Estimates for ideal, clean interfaces

At the ML-estimated r2SCAN+rVV10 level, the NiSi(011)–Hf(0001) interface (remark: this method has passed no lab check, and failed one on pairs that react) shows a work of separation of 4.25 J m⁻².
At the ML-estimated r2SCAN+rVV10 level, a HoTe(100)/Ag3PS4(100) stack (remark: this method failed a lab check: work of separation) shows a work of separation of 1.02 J m⁻².
At the ML-estimated r2SCAN+rVV10 level, Fm-3m LaH2(110) on Pm-3m BaZrO3(110) (remark: this method failed a lab check: work of separation) shows a work of separation of 1.41 J m⁻².
According to ML-estimated r2SCAN+rVV10, P4/mmm MnGa(001) on I4/m Zr5Te4(110) has a work of separation of 1.74 J m⁻².
According to ML-estimated r2SCAN+rVV10, F-43m CdSe(100) on P63cm YInO3(10-10) has a work of separation of 1.12 J m⁻².
According to ML-estimated r2SCAN+rVV10, I4/mcm Ta2B(001) on Pm-3m KZnF3(100) (remark: this method failed a lab check: work of separation) has a work of separation of 2.04 J m⁻².
According to ML-estimated r2SCAN+rVV10, a TiH2(101)/Mo2C(010) stack has a work of separation of 3.43 J m⁻².
At the ML-estimated r2SCAN+rVV10 level, a Pt(110)/InGaN2(100) [wurtzite (11-20)] stack (remark: this method failed a lab check: work of separation) shows a work of separation of 2.8 J m⁻².
According to ML-estimated r2SCAN+rVV10, a Hf5Si3(0001)/Cs2S3(110) stack (remark: this method failed a lab check: work of separation) has a work of separation of 1.57 J m⁻².
At the ML-estimated r2SCAN+rVV10 level, a LaTe(100)/Yb(100) stack shows a work of separation of 1.1 J m⁻².
At the ML-estimated r2SCAN+rVV10 level, a Cr2O3(01-12)/hexagonal GaN(10-10) stack shows a work of separation of 1.56 J m⁻².
According to ML-estimated r2SCAN+rVV10, a TiSi(001)/AgCd2GaS4(100) stack (remark: this method failed a lab check: work of separation) has a work of separation of 1.22 J m⁻².
At the ML-estimated r2SCAN+rVV10 level, a HfSi(001)/NiSi(001) stack shows a work of separation of 2.79 J m⁻².
According to ML-estimated r2SCAN+rVV10, a Mg2PN3(100)/BaGeO3(001) stack has a work of separation of 1.16 J m⁻².
According to ML-estimated r2SCAN+rVV10, the LaPO4(010)–Ga(010) interface (remark: this method failed a lab check: a work of adhesion's change between two substrates) has a work of separation of 0.51 J m⁻².
According to ML-estimated r2SCAN+rVV10, Fm-3m Pt(100) on Cmcm NiB(111) has a work of separation of 4.33 J m⁻².
According to ML-estimated r2SCAN+rVV10, P63mc BeO(0001)B on F-43m InSb(111)A has a work of separation of 0.74 J m⁻².
According to ML-estimated r2SCAN+rVV10, a Nb3Al2C(110)/RbYS2(0001) stack (remark: this method failed a lab check: work of separation) has a work of separation of 0.38 J m⁻².
At the ML-estimated r2SCAN+rVV10 level, a NdPt2(100)/PbSe(100) stack (remark: this method failed a lab check: work of separation) shows a work of separation of 1.54 J m⁻².
According to ML-estimated r2SCAN+rVV10, a SiTe2(01-11)/NbGa3(001) stack has a work of separation of 1.62 J m⁻².
According to ML-estimated r2SCAN+rVV10, a HfH2(112)/SrTiO3(110) stack (remark: this method failed a lab check: work of separation) has a work of separation of 1.99 J m⁻².
According to ML-estimated r2SCAN+rVV10, an Y3Ge4(001)/Pd7Se4(010) stack has a work of separation of 3.08 J m⁻².
At the ML-estimated r2SCAN+rVV10 level, Pnma PdGe(101) on Fm-3m Al(100) shows a work of separation of 2.36 J m⁻².
At the ML-estimated r2SCAN+rVV10 level, an Y2C(0001)/Os(10-11) stack shows a work of separation of 3.89 J m⁻².